To the reader: each result here is what a machine-learned model estimates the named functional would give, not a calculation or measurement. Some random noise has been added.

This section concerns the Ru_i defect where Au meets Si (001) (remark: an idealized interface), whose segregation energy (energy change on moving the dopant from inside the semiconductor to its most stable interface site) in ML-r²SCAN is about -0.72 eV.
With ML-r²SCAN, the best-site segregation energy (interface minus semiconductor interior) for the a-ScTaO4/Si (001) interface with interstitial fluorine (remark: an idealized interface; a learned potential made the glass) is -2.8 eV.
Going by ML-r²SCAN, the best-site segregation energy (interface minus semiconductor interior) for an extra titanium atom between lattice sites placed at the Zn-on-Si (111) interface (remark: an idealized interface) should be -1.39 eV.
The ML-r²SCAN functional places the dopant segregation energy for vanadium at an interstitial site at the interface between Er (hcp) and Si (001) (remark: an idealized interface) at -2.16 eV.
In the ML-r²SCAN description of a single sodium interstitial at the plane of contact between TaMoN and Ge (001) (remark: an idealized interface), the interfacial dopant segregation energy is about -2.1 eV.
Within ML-r²SCAN, the interface segregation energy (lowest-energy interface site minus semiconductor bulk site) for an interface between Y3Si5 and Ge (110) containing one tin atom in place of a host Ge atom (remark: an idealized interface) comes to about -0.66 eV.
As for interstitial tungsten located at the SiGe (001)/Hf5Ge3 boundary (remark: an idealized interface), the minimum segregation energy (interface minus semiconductor interior, at the most favourable site) with ML-r²SCAN comes out at -2.61 eV.
With exchange and correlation described by ML-r²SCAN, the best-site segregation energy for the Ta_i defect at the boundary between SiGe (110) and a film of W (remark: an idealized interface) is about -3.06 eV.
We report the ML-r²SCAN dopant segregation energy (positive if the dopant prefers the semiconductor interior to every interface site) for an interface between TaGe2 and Si (110) containing the Mn_i defect (remark: an idealized interface) as about -1.77 eV.
In the case of the Ca5Si3/Ge (111) heterointerface hosting palladium at an interstitial site (remark: an idealized interface), the bulk-to-interface transfer energy (dopant energy at the best interface site minus that in the semiconductor) from ML-r²SCAN is -1.9 eV.
The table lists the ML-r²SCAN energy of segregation (dopant at the optimal interface site minus dopant in the semiconductor) for the ScSi/Ge (001) interface with zinc on a host lattice site (remark: an idealized interface) as -1.13 eV.
Note that the ML-r²SCAN bulk-to-interface segregation energy for boron on a host lattice site at the ZrPt3/Si (111) interface (remark: an idealized interface) is -0.1 eV.
For an interstitial tantalum atom at the interface between a-AlO1.29N0.14 and Si (001) (remark: an idealized interface; a learned potential made the glass), we find the ML-r²SCAN dopant segregation energy to be -0.06 eV.
